Estimates, from a fitted model

Columns: ML-estimated φ [eV]; ML-estimated Debye θ [kelvin]
Cl12Se2Ti = 5.76, 157
holmium indium oxide (HoInO3) = 4.37, 407
TlBi0.49Sb0.51Te2 = 4.76, 158
TlBi0.9Sb0.1Te2 = 4.77, 156
zinc tin nitride (Zn1.06Sn0.94N2) (P63mc, no. 186) = 4.68, 457
strontium yttrium telluride (Sr3YTe5) = 4.26, 193
Au2Si = 4.86, 189
intermetallic Zr5Nb24 = 3.93, 246
KBaO = 2.30, 142
intermetallic CoLi = 2.46, 352
nickel bismuth oxide (NiBi2O4) = 5.15, 252
niobium germanide (NbGe6) = 4.64, 399
ZrSe0.45S1.55 (P-3m1) = 5.32, 259
Mn0.06Re0.94 = 5.12, 399
NdP12Ta4 = 4.71, 458
tetraarsenic triselenide (As4Se3) = 5.00, 180